Surrogate-model predictions

rhombohedral perovskite lanthanum aluminate, arsenic-vacancy pair (As_O–V_O); estimated HSE06 (remark: shallow levels aren't counted); (3+/2+) charge transition level above the VBM: 2.02 eV
zinc-blende SiGe, boron-selenium pair (B_Ge–Se_Si), an ordered alloy; ML-predicted HSE06 (remark: shallow levels aren't counted); (+/0) charge transition level above the VBM: 0.72 eV
4H-silicon carbide [P6_3mc], beryllium-calcium pair (Be_Si–Ca_Si); estimated HSE06 (remark: shallow levels aren't counted); (-/2-) charge transition level above the VBM: 1.39 eV
CaF2 (calcium fluoride) [Fm-3m], carbon-rhenium pair (C_F–Re_Ca); ML-HSE06 (remark: shallow levels aren't counted); (7+/5+) charge transition level above the VBM: 2.87 eV
GaAs (gallium arsenide), sodium-tantalum pair (Na_Ga–Ta_Ga); ML-estimated HSE06 (remark: shallow levels aren't counted); (0/-) charge transition level above the VBM: 1.13 eV
alpha-alumina, zirconium-chromium pair (Zr_Al–Cr_i); surrogate HSE06 (remark: shallow levels aren't counted); (-/2-) charge transition level above the VBM: 7.86 eV
α-quartz silica, boron-beryllium pair (B_Si–Be_Si); surrogate HSE06 (remark: shallow levels aren't counted); (2-/3-) charge transition level above the VBM: 4.97 eV
InP (indium phosphide), selenium-chromium pair (Se_P–Cr_i); ML-predicted HSE06 (remark: shallow levels aren't counted); (3+/2+) charge transition level above the VBM: 0.03 eV
Si (silicon), silver-copper pair (Ag_Si–Cu_Si); surrogate HSE06 (remark: shallow levels aren't counted); (-/2-) charge transition level above the VBM: 1.05 eV
sinoite (disilicon dinitride oxide), titanium-iron pair (Ti_Si–Fe_i); ML-estimated HSE06 (remark: shallow levels aren't counted); (+/0) charge transition level above the VBM: 2.94 eV
monoclinic gallium oxide, titanium-titanium pair (Ti_Ga–Ti_Ga); ML-predicted HSE06 (remark: shallow levels aren't counted); (+/0) charge transition level above the VBM: 3.63 eV
rutile titanium dioxide, fluorine-tungsten pair (F_O–W_Ti); estimated HSE06 (remark: shallow levels aren't counted); (0/-) charge transition level above the VBM: 3.26 eV
zircon-type hafnium silicate, hafnium-rhenium pair (Hf_Si–Re_Hf); surrogate HSE06 (remark: shallow levels aren't counted); (+/0) charge transition level above the VBM: 3.85 eV
antiferrodistortive strontium titanate, tellurium-chlorine pair (Te_O–Cl_i); surrogate HSE06 (remark: shallow levels aren't counted); (+/0) charge transition level above the VBM: 1.81 eV
β-silicon nitride, germanium-strontium pair (Ge_Si–Sr_Si); estimated HSE06 (remark: shallow levels aren't counted); (+/0) charge transition level above the VBM: 0.6 eV
tetragonal rutile tin dioxide, boron-germanium pair (B_Sn–Ge_Sn); ML-estimated HSE06 (remark: shallow levels aren't counted); (+/0) charge transition level above the VBM: 0.6 eV
wurtzite GaN [P63mc], Ba on Ga's site next to interstitial Ga; surrogate HSE06 (remark: shallow levels aren't counted); (2+/0) charge transition level above the VBM: 2.85 eV
c-indium oxide, potassium-nickel pair (K_i–Ni_i); estimated HSE06 (remark: shallow levels aren't counted); (3+/2+) charge transition level above the VBM: 1.78 eV
InGaZnO4 (IGZO) [P2/m], sulfur-zirconium pair (S_O–Zr_Zn), an ordered alloy; surrogate HSE06 (remark: shallow levels aren't counted); (4+/2+) charge transition level above the VBM: 0.61 eV
cubic Sc2O3 [Ia-3], I on O's site next to a vacancy of Sc; ML-HSE06 (remark: shallow levels aren't counted); (3+/2+) charge transition level above the VBM: 0.47 eV
tungstenite (tungsten disulfide) [P6_3/mmc], hafnium-vacancy pair (Hf_W–V_W); ML-predicted HSE06 (remark: shallow levels aren't counted); (-/2-) charge transition level above the VBM: 0.65 eV
HfZrO4 (HZO) [Pc], tantalum-vacancy pair (Ta_Zr–V_Zr), an ordered alloy; ML-estimated HSE06 (remark: shallow levels aren't counted); (+/0) charge transition level above the VBM: 1.4 eV
AlAs (aluminum arsenide), iron-magnesium pair (Fe_Al–Mg_Al); estimated HSE06 (remark: shallow levels aren't counted); (-/2-) charge transition level above the VBM: 1.41 eV
MgO (magnesium oxide), carbon-copper pair (C_Mg–Cu_Mg); ML-estimated HSE06 (remark: shallow levels aren't counted); (3+/2+) charge transition level above the VBM: 0.52 eV
HfO2 [Pca21], Sn on Hf's site next to a vacancy of Hf; ML-estimated HSE06 (remark: shallow levels aren't counted); (2-/4-) charge transition level above the VBM: 2 eV
quartz-type germanium dioxide, indium-titanium pair (In_Ge–Ti_Ge); ML-predicted HSE06 (remark: shallow levels aren't counted); (+/0) charge transition level above the VBM: 0.64 eV
zinc-blende boron nitride, niobium-sodium pair (Nb_B–Na_i); ML-HSE06 (remark: shallow levels aren't counted); (3+/2+) charge transition level above the VBM: 1.98 eV
wurtzite ZnO [P63mc], S on O's site next to Ti on Zn's site; ML-estimated HSE06 (remark: shallow levels aren't counted); (2+/+) charge transition level above the VBM: 2.19 eV
wurtzite AlN [P63mc], Ca on Al's site next to Ta on Al's site; ML-HSE06 (remark: shallow levels aren't counted); (2+/+) charge transition level above the VBM: 0.19 eV